Estimates, from a fitted model

compound | ML-estimated dielectric constant
YbPt2O5 [No. 55] is 14.1
As2Hg is 18.2
Ni9Cu7Cl2O15 is 9.2
Ca6Ni3Sn9WO30 is 16.4
Er2Co2O7 is 18.1
AsGaSe4 is 10.8
LaLi2Cl5 is 8.7
NaLiMoH4S6 is 6.6
LiGaC4O8 [No. 62] is 6.0
Be0.11Mg0.89O is 10.2
La5O2NSe4 is 18.9
Li2V2ZnO7 is 8.7
MnI is 8.8
HfTaCrMoO8 is 21.6
Sr5Ta3.66Nb0.34O15 is 34.4
Ta0.97Nb0.03O2F is 60